Approximate values from a learned model for real and hypothetical materials (not calculations).

Compound	Space group	Functional	Result
La2Sb/InAs (110) Schottky contact	-	ML-DFT (r2SCAN)	specific interface energy γi -1.56 J m⁻²
rhombohedral SrBiAlTiO6	R3, no. 146	ML-DFT (r2SCAN)	shear elastic modulus 83 GPa